| crystal | symmetry | theory | resistivity times mean free path along best axis [×10⁻¹⁶ Ω m²] |
|---|---|---|---|
| Ba2Ag3Mg4Sn | P-4m2, No. 115 | ML-r2SCAN | 17.3 |
| Co4IrPt4 | Cmmm | ML-r2SCAN | 9.0 |
| Na13Cd3 | Amm2, No. 38 | ML-r2SCAN | 20.5 |
| U2CrPd | P4/mmm, No. 123 | ML-r2SCAN | 11.0 |
| Mn2Pd9Fe | P4/mmm, No. 123 | ML-r2SCAN | 10.0 |
| NiMnGe | P4/nmm, No. 129 | ML-r2SCAN | 14.3 |
| MgTiCu4Ga2 | P4/mmm | ML-r2SCAN | 15.3 |
| Nb12NiIn3 | Pmmm | ML-r2SCAN | 14.2 |
| Th3Pt4Zn7 | C2/m | ML-r2SCAN | 12.9 |
| Sc8Ba2In | Imm2, No. 44 | ML-r2SCAN | 33.8 |
| Ba3Sn7MoAs6O7 | P321, No. 150 | ML-r2SCAN | 78 |
| Mg3PdAu4 | I4/mmm, No. 139 | ML-r2SCAN | 10.8 |